A machine-learned model estimated all of the following values to approximate the stated functional; they are not calculations or measurements. Some random noise has been added.

We report the ML-estimated hybrid DFT (HSE06) binding energy (neutral pair from neutral constituents, positive means attraction) for a Mg vacancy defect next to Bi incorporated on the Mg sublattice in magnesia (MgO) as 5.2 eV.
The work of separation (relaxed separated slabs minus the joined interface, per unit area, with the impurity on its preferred side) that ML-estimated r2SCAN+rVV10 assigns to the Os (0001)/B-ended aluminium diboride-structured ScB₂ (0001) interface after the addition of 2/3 ML of Cl (remark: this method has passed no lab check, and failed one on pairs that react) is 1.1 J m⁻².
This section concerns Se substituting for Si at the buried interface of Ta (bcc)-covered SiGe (001) (remark: an idealized interface), whose best-site segregation energy in ML-estimated DFT (r2SCAN) is -2.34 eV.
The predicted overall cluster binding energy (all species neutral, positive when more stable than the fully separated parts) for the dopant-decorated vacancy In2NV in diamond-cubic germanium (Fd-3m), using ML-estimated hybrid DFT (HSE06), is about 3.8 eV.
Result for the W (110)/ZrO₂ (110) (polar orthorhombic hafnia type) junction incorporating an amount of N equivalent to 0.55 ML (remark: not checked against measurements), ML-estimated DFT (r2SCAN) level, separation energy per unit area (after relaxation, impurity kept on the side that minimizes the energy): 0.8 J m⁻².
Based on ML-estimated hybrid DFT (HSE06), the association energy (neutral pair from neutral constituents, energy released on pairing) for Cl on O's site next to Te on O's site in β-Ga2O3 (C2/m) is estimated at -0.7 eV.
In the case of the complex formed by a Ga vacancy defect and an Al-for-Zn substitution in IGZO (P2/m, no. 10, an ordered alloy), the binding energy (positive if they attract) (between neutral defects) from ML-estimated hybrid DFT (HSE06) is about 3.1 eV.
For one Au atom in an interstitial position placed at the Cr₃Si-on-Si (110) interface (remark: an idealized interface), the ML-estimated DFT (r2SCAN) bulk-to-interface segregation energy is about -2.2 eV.
With ML-estimated hybrid DFT (HSE06), the neutral-interstitial binding energy for a vacant site bordered by four Sn in substitutional positions in germanium (Ge) after capturing a single Ru interstitial is 1.85 eV.
The table lists the ML-estimated DFT (r2SCAN) solute segregation energy (energy with the dopant at its preferred interface site less that with it in the semiconductor) for interstitial Au at the La (fcc)/SiGe (001) interface (remark: an idealized interface) as -3.36 eV.
Within the ML-estimated r2SCAN+rVV10 approximation, the work of separation after relaxation for the RuAl (110)/Si₃N₄ (101̄0) (β-silicon nitride type) interface after the addition of 0.56 ML of N (remark: this method failed its lab check) takes the value about 2.25 J m⁻².
With exchange and correlation described by ML-estimated hybrid DFT (HSE06), the binding energy of the complex for neutral defects (positive means attraction) for the Cu interstitial complexed with a Nb substitutional in diamond-cubic Ge (Fd-3m) is 2.3 eV.
In ML-estimated DFT (r2SCAN), the segregation energy (minimum dopant energy over interface sites minus its energy within the semiconductor) associated with an interface between TaNi₂Ga (relaxed from COD 1522471) and Si (110) containing N on the Si sublattice (remark: an idealized interface) is -2.6 eV.
Result for the F–P complex (F_O–P_O) in monoclinic InGaZnO4 (No. 10, alloy with ordered site occupancy), ML-estimated hybrid DFT (HSE06) level, pairing energy for neutral pair from neutral constituents (positive means attraction): 1.7 eV.
ML-estimated hybrid DFT (HSE06) predicts the interstitial trapping energy (energy before capture minus energy after, neutral charge states throughout) for an extra Au atom between lattice sites added to the vacancy-centred Se3V cluster in diamond-cubic germanium (Fd-3m) to be 3.0 eV.
Question: For a nearest-neighbor $\mathrm{C_{Se}}$–$\mathrm{Ni_{i}}$ pair in zinc selenide (ZnSe), what is the binding energy for neutral defects (positive = bound) in ML-estimated hybrid DFT (HSE06)? Answer: about 3.3 eV.
Checked the ML-estimated hybrid DFT (HSE06) binding energy (positive if they attract) (between neutral defects) for an interstitial copper atom complexed with a substitutional manganese impurity (Cu<sub>i</sub>–Mn<sub>Ge</sub>) in diamond-cubic Ge and got about 1.9 eV.
At the ML-estimated hybrid DFT (HSE06) level, the binding energy (positive if they attract) (between neutral defects) for the sulfur–ruthenium complex (S_N–Ru_i) in h-boron nitride is 1.5 eV.
